Learned estimates of DFT results for real and hypothetical materials (not first-principles results).

With ML-r²SCAN+rVV10 with HSE06 band edges, we obtain for cubic Xe (100) deposited on rhombohedral RbLaO2 (0001), lattice match 4 a valence band offset ΔE_v (positive if lower in RbLaO2) of -5.36 eV. Calculations on Fm-3m SrO(100) on R-3m Bi2Se3(0001) with ML-r²SCAN+rVV10 with HSE06 band edges yield a valence band offset ΔE_v (positive if lower in Bi2Se3) of 0.26 eV. Calculations on cubic InSb (100) deposited on SiC (110) (F-43m), lattice match 2 with ML-r²SCAN+rVV10 with HSE06 band edges yield a valence band offset ΔE_v (positive if lower in SiC) of 1.46 eV. With ML-r²SCAN+rVV10 with HSE06 band edges, we obtain for Fm-3m KCl(100) on R3c BiFeO3(11-20) a valence band offset ΔE_v (positive if lower in BiFeO3) of -0.99 eV. With ML-r²SCAN+rVV10 with HSE06 band edges, we obtain for tetragonal BaWO4 (001) deposited on orthorhombic OsAs2 (101) a valence band offset ΔE_v (positive if lower in OsAs2) of -3.83 eV. Calculations on chalcopyrite-type ZnSnSb2 (101) deposited on hexagonal CuScO2 (11-22) with ML-r²SCAN+rVV10 with HSE06 band edges yield a valence band offset ΔE_v (positive if lower in CuScO2) of 1.65 eV. With ML-r²SCAN+rVV10 with HSE06 band edges, we obtain for cubic NaCl (100) deposited on monoclinic LuNbO4 (010) a valence band offset ΔE_v (positive if lower in LuNbO4) of 0.19 eV. Calculations on orthorhombic CaB2O4 (001) deposited on t-HfO2 (100), lattice match 2 with ML-r²SCAN+rVV10 with HSE06 band edges yield a valence band offset ΔE_v (positive if lower in HfO2) of -0.54 eV. With ML-r²SCAN+rVV10 with HSE06 band edges, we obtain for antifluorite Na2Te (110) deposited on wolframite-type ZnWO4 (110) a valence band offset ΔE_v (positive if lower in ZnWO4) of 2.67 eV. Calculations on cubic SrO (100) deposited on trigonal GeO2 (10-10) with ML-r²SCAN+rVV10 with HSE06 band edges yield a valence band offset ΔE_v (positive if lower in GeO2) of 1.38 eV. Calculations on Fm-3m CaTe(100) on I-42d CuGaSe2(101) with ML-r²SCAN+rVV10 with HSE06 band edges yield a valence band offset ΔE_v (positive if lower in CuGaSe2) of 0.07 eV. With ML-r²SCAN+rVV10 with HSE06 band edges, we obtain for Fm-3m Cs2ZrCl6(111) on P4/nmm LaOF(101) a valence band offset ΔE_v (positive if lower in LaOF) of -1.49 eV. Calculations on cubic RbCl (100) deposited on cubic FeS2 (100) with ML-r²SCAN+rVV10 with HSE06 band edges yield a valence band offset ΔE_v (positive if lower in FeS2) of -1.59 eV. With ML-r²SCAN+rVV10 with HSE06 band edges, we obtain for cubic Cu3TaS4 (110) deposited on tetragonal SnO2 (110) a valence band offset ΔE_v (positive if lower in SnO2) of 2.50 eV. Calculations on rhombohedral CdCl2 (0001) deposited on triclinic Ca2V2O7 (001) with ML-r²SCAN+rVV10 with HSE06 band edges yield a valence band offset ΔE_v (positive if lower in Ca2V2O7) of -1.09 eV. With ML-r²SCAN+rVV10 with HSE06 band edges, we obtain for trigonal MgAl2C2 (10-11) deposited on hexagonal MoTe2 (0001), lattice match 2 a valence band offset ΔE_v (positive if lower in MoTe2) of 0.80 eV.